Estimates, from a fitted model

For each compound: ML-estimated band gap [eV]; ML-estimated CTE [10⁻⁶ K⁻¹]; ML-estimated total thermal conductivity [W/(cm K)]
Na3SBr0.6I0.4, 3.27, 31.4, 0.014
AgCd<sub>2</sub>AlS<sub>4</sub>, 2.56, 4.9, 0.012
SiIrSe, 1.23, 7.2, 0.13
AgAlGeS<sub>4</sub>, 3.08, 8.1, 0.008
Mg1.9In0.1Ge, 0.67, 15.7, 0.032
V<sub>2</sub>CaS<sub>6</sub>, 1.06, 14.6, 0.026
RbAsSnSe<sub>0.8</sub>S<sub>4.2</sub>, 2.10, 22.1, 0.0074
Pb<sub>0.85</sub>Ba<sub>0.15</sub>F<sub>2</sub>, 5.55, 24.8, 0.0079